Learned estimates of DFT results for real and hypothetical materials:

interface of LaSc0.25Ga0.75O3 with KNbO3, strained to LaScO3 (001) by an ML model of a dielectric-dependent hybrid+SOC (remark: this method failed a lab check) -> electron barrier from the first layer into the second -3.20 eV
amorphous Zr79W13Ta8 oxide by ML-r2SCAN+rVV10 (remark: a learned potential made the glass) -> density 5.94 g/cm³
RbMgBO3 (space group #198) by ML-r²SCAN -> static dielectric constant 5.94
CsP2S4 (space group P-1) by ML-r2SCAN+rVV10 -> bulk modulus 15.9 GPa
Fm-3m KCl(100) on Cmc21 SrBi2Ta2O9(100) by ML-r2SCAN+rVV10 with HSE06 band edges -> valence offset (film less substrate) -0.48 eV
Y2ScInO (space group P4/mmm), (201) surface by ML-r²SCAN -> work function 3.28 eV
Ba3TiS5 (space group #140) by ML-HSE06 with spin-orbit coupling where it matters, averaged at 300 K, over all directions -> mean hole mass in HSE06 0.73 mₑ
interface of Cd0.5625Zn0.4375Se with Hg0.25Cd0.3125Mg0.4375Se, strained to InP (001) by ML-HSE06+SOC (remark: this method failed a lab check) -> hole barrier from the first layer into the second 0.08 eV